Machine-learning estimates, not calculations

{"compound": "hexagonal Ta3AlC2(0001)/trigonal BaSb2O6(10-11) stack", "method": "surrogate r2SCAN+rVV10", "remark": "this method failed a lab check: work of separation", "work of separation [J/m²]": 3.21}